Estimated by a model fitted to DFT

| Compound | Functional | Work of separation [J/m²] |
|---|---|---|
| Pm-3m ScAl3(110) on P-3m1 Ta2C(01-11) | ML-r²SCAN+rVV10 | 3.37 |
| Pnnm CuSe2(101) on Pm-3m RuAl(100) | ML-r²SCAN+rVV10 | 4.05 |
| CrSi2-type TaGe2 (10-10) on a cubic HfRu (100) substrate | ML-r²SCAN+rVV10 | 4.22 |
| hexagonal FeSn (0001) on a hexagonal Ti (10-11) substrate | ML-r²SCAN+rVV10 | 4.07 |